Predictions of a model fitted to DFT for known or invented materials (not calculations)

Task: estimate the ML-DFT-HSE06 result for Bi2CuInO6 (P1, no. 1).
Answer: predicted band gap 1.59 eV

Task: estimate the ML-r2SCAN with HSE06 band edges result for YGa2 on β-Ga2O3(-201) (remark: this method failed a lab check).
Answer: n-SBH -0.22 eV

Q: What does ML-r2SCAN+rVV10 give for the Bi(0001)–1L antimonene interface?
A: The unrelaxed W_sep is 0.31 J m⁻².

Task: estimate the ML-HSE06+SOC result for HgMgS (Hg fraction 0.3125)/AlGaAs (Al fraction 0.5625) grown on Si0.5Ge0.5(001) (remark: this method failed a lab check).
Answer: valence band offset Ev(first layer) − Ev(second layer) -1.42 eV

Q: What does ML-DFT-HSE06 give for Si at the P position (Si_P) in ordered Sr0.5Ca0.5P (P-62m, no. 189) (remark: further charges may be stable)?
A: The transition level ε(0/−1) measured from the VBM is 0.59 eV.

Q: What does ML-r2SCAN+rVV10 give for amorphous Ge48Y40Al12 oxynitride with 41% N (remark: a learned potential made the glass)?
A: The material density is 4.86 g/cc.

Task: estimate the ML-r2SCAN+U result for Li4Ni3Sn3Sb2O16 (Cm, no. 8).
Answer: predicted band gap 2.00 eV

Task: estimate the ML-r2SCAN+rVV10 result for amorphous Al77Mg12Zr11 oxide (remark: a learned potential made the glass).
Answer: Young modulus 149 GPa

Task: estimate the ML-DFT-r2SCAN result for a dilute In solute in Hf (P6/mmm).
Answer: solution energy referenced to the solute's elemental chemical potential -0.49 eV

Q: What does ML-DFT-r2SCAN give for Ba10Nb6V4O35 (Cmcm, no. 63)?
A: The ε∞ (r2SCAN) is 4.40.

Q: What does ML-DFT-HSE06 give for Fe at the Be position (Fe_Be) in Be4WO7 (P-3, no. 147) (remark: further charges may be stable)?
A: The transition level ε(0/−1) measured from the VBM is 4.15 eV.

Task: estimate the ML-r2SCAN+rVV10 result for NdAlBi2 (Pm).
Answer: plasma frequency 2.28 eV